Properties predicted by machine learning for known or invented materials (not simulated directly):

[ML-r2SCAN meta-GGA] Mg3CdS4 (No. 215): effective mass (holes) = 1.52 m_e
[ML-r2SCAN meta-GGA] EuMoN3 (No. 161), neutral nitrogen vacancy (V_N), μ_N at the N-rich limit: ΔE_f = 0.28 eV
[ML-r2SCAN meta-GGA] Sm3WO7 (C2221): direction-averaged phonon thermal conductivity of the isotopically pure crystal at room temperature from the Boltzmann transport equation with r2SCAN = 2.53 W/mK
[ML-r2SCAN+rVV10] tin(100) bonded to zirconia(−111) (baddeleyite structure) (remark: this method failed a lab check): W_sep = 0.57 J/m²
[ML-r2SCAN+D3] amorphous As12Sb6Ge9Se73 (remark: a learned potential made the glass): predicted bandgap energy with band tails omitted = 1.61 eV
[ML-HSE06 hybrid DFT] BiF3 (P-3c1): optical dielectric constant = 3.41
[ML-r2SCAN meta-GGA] Ti2Mo4Ga3C3 (C2/c), (310) surface: H adsorption energy (r2SCAN) = -0.81 eV
[ML-r2SCAN with HSE06's shift] a-(HfO2)0.511(TiO2)0.426(Nb2O5)0.064 (remark: a learned potential made the glass; this method failed a lab check): predicted band gap energy by the Tauc method = 4.19 eV